Surrogate-model predictions for possibly hypothetical materials (not calculations).

[ML-r2SCAN meta-GGA] Mo3Ta on top of amorphous SiO2 (remark: a learned potential made the glass; this method failed a lab check): effective work function = 4.0 eV
[ML-r2SCAN meta-GGA] Sn7Mn2Sr3 (space group #65): estimated band gap = 0.0 eV
[ML-r2SCAN meta-GGA] Ir3Sn9Ni6V2Ca9 (space group #6): plasma frequency = 2.0 eV
[ML-r²SCAN+rVV10] Fm-3m CoSi2(111) on R-3 ZnGeO3(0001), fit 2 (remark: this method failed a lab check): work of separation = 1.0 J/m²
[ML-r²SCAN with HSE06 band edges] Pr4Rb5Si4S16F (space group #82), silicon-site vacancy (V_Si), under the most favorable growth conditions for the defect (remark: further charges may be stable): formation energy with Fermi level in mid gap = 1.7 eV
[ML-r2SCAN meta-GGA] InRuCa4 (space group #216): plasma frequency = 2.1 eV
[ML-r²SCAN+rVV10 with HSE06 band edges] tetragonal CuBSe2(110)/tetragonal MnO2(110) stack: valence offset (film less substrate) = 1.1 eV
[ML-r²SCAN+rVV10] a-(BaO)0.494(Al2O3)0.176(HfO2)0.329 (remark: a learned potential made the glass): density = 5.8 g/cm³